# Machine-learning estimates for materials that may not exist (not calculations)

At the ML-DFT (r2SCAN) level, Si$_{4}$TcY$_{2}$Zn$_{2}$ (P4/mmm) shows a plasma energy ħω_p of 3.65 eV.
At the ML-DFT (r2SCAN) level, Hf$_{5}$Sn$_{2}$C$_{3}$ (hafnium tin carbide) (R$\bar{3}$m) shows a plasma energy ħω_p of 4.64 eV.
According to ML-DFT (r2SCAN), the Ta-Nb-Pt-Ir compound TaNbPtIr (I$\bar{4}$m2) has a plasma energy ħω_p of 6.77 eV.
At the ML-DFT (r2SCAN) level, the Ti-Ru compound TiRu$_{2}$ (Cmcm) shows a plasma energy ħω_p of 4.47 eV.
At the ML-DFT (r2SCAN) level, the Ba-Sr-Ca compound BaSrCa$_{2}$ (F$\bar{4}$3m) shows a plasma energy ħω_p of 1.74 eV.
At the ML-DFT (r2SCAN) level, the Nb-Ru-Zn compound Nb$_{5}$Ru$_{6}$Zn (Cmmm) shows a plasma energy ħω_p of 3.32 eV.
At the ML-DFT (r2SCAN) level, the La-Rh-Ga compound LaRh$_{2}$Ga (Pmmn) shows a plasma energy ħω_p of 3.25 eV.
According to ML-DFT (r2SCAN), the Mn-Ni compound Mn$_{13}$Ni$_{2}$ (P$\bar{1}$) has a plasma energy ħω_p of 2.40 eV.
According to ML-DFT (r2SCAN), the Zr-Al-Fe-Rh compound Zr$_{8}$Al$_{2}$Fe$_{5}$Rh$_{6}$ (R3) has a plasma energy ħω_p of 1.79 eV.
At the ML-DFT (r2SCAN) level, the Y-Al-In-Au compound Y$_{2}$Al$_{3}$In$_{4}$Au (Pmmn) shows a plasma energy ħω_p of 3.76 eV.
At the ML-DFT (r2SCAN) level, the Tb-Ga-In compound TbGa$_{2}$In (Pmma) shows a plasma energy ħω_p of 4.57 eV.
According to ML-r2SCAN, from the Fermi surface, the Y-Zr-Zn-Au compound Y$_{4}$ZrZn$_{6}$Au (C2/m) has an average plasma frequency ω$_{p}$ of 2.73 eV.
At the ML-DFT (r2SCAN) level, AgAs$_{2}$MnPt$_{2}$Ta$_{2}$ (P$\bar{4}$m2) shows a plasma energy ħω_p of 2.43 eV.
At the ML-DFT (r2SCAN) level, NaSn$_{2}$P$_{2}$ (sodium tin phosphide) (R$\bar{3}$m) shows a plasma energy ħω_p of 2.71 eV.
At the ML-DFT (r2SCAN) level, Hf6Sn3C4 (P-6m2) shows a plasma energy ħω_p of 4.30 eV.
According to ML-DFT (r2SCAN), LaPd$_{3}$As$_{2}$ (lanthanum palladium arsenide) (C2/m) has a plasma energy ħω_p of 2.44 eV.